Estimates for ideal, clean interfaces

ML-estimated r²SCAN+rVV10 gives I4/mmm MoSi2(110) on P-3m1 BaMg2P2(0001) (remark: this method failed a lab check: work of separation) a separation work of 1.7 J/m².

ML-estimated r²SCAN+rVV10 gives cubic DyH2(110)/InSe(0001) [P63/mmc] (remark: this method failed a lab check: work of separation) a separation work of 0.7 J/m².

ML-estimated r²SCAN+rVV10 predicts that cubic HoTl(111)/cubic K2Se(111) (remark: this method failed a lab check: work of separation) has a separation work of 0.9 J/m².

ML-estimated r²SCAN+rVV10 gives cubic Na(110)/orthorhombic LaYO3(100) (remark: this method failed a lab check: work of separation) a separation work of 0.7 J/m².

ML-estimated r²SCAN+rVV10 predicts that tetragonal Si3Ge(110) [diamond structure (100)]/orthorhombic FeP2(101) has a separation work of 2.7 J/m².

ML-estimated r²SCAN+rVV10 predicts that P63/mmc Lu(10-11) on F-43m AlSb(110) (remark: this method failed a lab check: work of separation) has a separation work of 2.1 J/m².

ML-estimated r²SCAN+rVV10 predicts that cubic LaMg(100)/orthorhombic LaRh(001) has a separation work of 1.9 J/m².

ML-estimated r²SCAN+rVV10 gives orthorhombic SrSn(001)/tetragonal Cr5B3(112) a separation work of 2.2 J/m².

ML-estimated r²SCAN+rVV10 gives hexagonal Ta3AlC2(0001)/cubic LuIr2(111) a separation work of 5.9 J/m².

ML-estimated r²SCAN+rVV10 gives Rh(001) on MoSi-ended Mo3Si(001) (A15 structure) (remark: this method has passed no lab check, and failed one on pairs that react) an ideal work of separation (W_sep) of 5.1 J/m².

ML-estimated r²SCAN+rVV10 predicts that rhombohedral LaCuO3(11-20)/cubic Co(110) has a separation work of 3.1 J/m².

ML-estimated r²SCAN+rVV10 gives orthorhombic IrGe(001)/orthorhombic Rh2O3(100) (remark: this method failed a lab check: work of separation) a separation work of 2.2 J/m².

ML-estimated r²SCAN+rVV10 predicts that cubic RuAl(110)/orthorhombic Sr3GeO(100) (remark: this method failed a lab check: work of separation) has a separation work of 1.4 J/m².

ML-estimated r²SCAN+rVV10 predicts that cubic SrTiO3(110)/cubic Cu3VS4(110) has a separation work of 0.9 J/m².

ML-estimated r²SCAN+rVV10 gives tetragonal TiAl(001)/tetragonal Ta2Ni(211) a separation work of 4.9 J/m².

ML-estimated r²SCAN+rVV10 predicts that hexagonal Tm(10-10)/cubic TmMg(100) has a separation work of 2.3 J/m².